- SnEuO2 (10-10) (P63/mmc, hexagonal): an ML model of the study of adsorption in HSE06 (starting from r2SCAN's structures) HSE06-calculated sulfur adsorption energy ΔE_S -0.5 eV
- Hf0.97Si0.03O1.195N0.537 glass: ML-r2SCAN (remark: a learned potential made the glass) static dielectric constant ε_0 23
- SnV3O9 (P-1): ML-r2SCAN+U hole effective mass m_p* 9 mₑ
- amorphous TiZnO3 deposited on InP: ML-r2SCAN with hybrid band edges (remark: a learned potential made the glass; this method failed a lab check) CBO (TiZnO3 minus InP) 1.7 eV